| compound | space group | theory | E_b (electron polaron) [meV] |
|---|---|---|---|
| AgCaPO4 | P21/c | ML-DFT-r2SCAN | 141 |
| Ca2MgAs2 | Cmc21 | ML-r2SCAN+rVV10 and r2SCAN | 27 |
| Ac4N2Se3 | C2/m | ML-r2SCAN+rVV10 and r2SCAN | 65 |
| BaY6Hf3B6O24F2 | P3m1 | ML-DFT-r2SCAN | 275 |
| Mg2Ni3Rh10O20 | P-3m1 | ML-DFT-r2SCAN | 51 |
| CdInAlGeN4 | Pc | ML-r2SCAN+rVV10 and r2SCAN | 36 |
| SiGeSe2S2 | P3121 | ML-DFT-r2SCAN | 31 |
| ZnLa2WO7 | P21/c | ML-DFT-r2SCAN | 312 |
| BaCaZnSe3 | Cmcm | ML-r2SCAN+rVV10 and r2SCAN | 41 |
| In2SeSF2 | Pm | ML-r2SCAN+rVV10 and r2SCAN | 45 |
| FeScWO6 | P312 | ML-DFT-r2SCAN | 286 |
| C10H14O2 | P21/c | ML-DFT-r2SCAN | 172 |
| BaClF | P4/nmm | ML-r2SCAN+rVV10 and r2SCAN | 125 |
| LiSr4BiTe3 | Pnma | ML-r2SCAN+rVV10 and r2SCAN | 26 |
| Dy2Hf2ScH3O10 | Fd-3m | ML-DFT-r2SCAN | 212 |
| La3BiS4Se3 | Amm2 | ML-DFT-r2SCAN | 35 |